ML estimates for known or invented materials:

At the ML-r2SCAN meta-GGA level, Bi17Sc6O33(BO3) [P1] shows a net magnetic moment of 0.000 μB per atom.

According to ML-r2SCAN+rVV10, Ge10H8CoN6O4Se2 [P-1] has a largest spin moment within a sphere of 2.46 μB.

According to ML-r2SCAN + SOC, AsBrO2F6 [P2/c] has a conduction spin splitting of 0.0 meV.

At the ML-r2SCAN meta-GGA level, Y5InNiAg4Pt [P-3m1] shows a unscreened plasma energy of free electrons of 3.47 eV.

According to ML-r2SCAN meta-GGA, LaYGa2Au2 [P-3m1] has a unscreened plasma energy of free electrons of 3.82 eV.

According to ML-r2SCAN+U+rVV10, VZnSbMoO9 [C2/m] has a magnetisation of 0.005 T.

At the ML-r2SCAN shifted to the HSE06 gap level, Ho3InSe6 [C222_1] shows a birefringence at long wavelengths of 0.067.

According to ML-r2SCAN meta-GGA, SbVO5 [P4/n] has a zero point energy of 77 meV/atom.

According to ML-r2SCAN with HSE06 band edges, interstitial H in BaB4S7 [Pmn21] (in the growth that favours it most) (remark: further charges may be stable) has a formation energy with Fermi level at valence band top (charge +1) of 0.26 eV.

At the ML-r2SCAN shifted to the HSE06 gap level, Lu6Mg2BeZnTe13 [Pmmn] shows a refractive index at 589 nm of 3.26.

According to ML-r2SCAN+U, Rb4CoVO6 [C2/m] has an estimated band gap with spin-orbit coupling of 2.06 eV.

According to ML-r2SCAN meta-GGA, La6TeAg5 [Immm] has an interband ε2 (1.5 eV) of 16.0.

At the ML-r2SCAN meta-GGA level, Sr2Cu2Zn [Immm] shows a bulk over shear modulus of 2.21.

At the ML-r2SCAN+U level, SmErH8S4N2O16 [F222] shows a hole density of states mass of 10.5 m_e.

According to ML-r2SCAN shifted to the HSE06 gap, Cs6PuO6 [R-3] has a birefringence at 589 nm of 0.0236.

At the ML-HSE06 hybrid DFT level, YSc2InO [P4/mmm] shows an estimated band gap with spin-orbit coupling of 0.00 eV.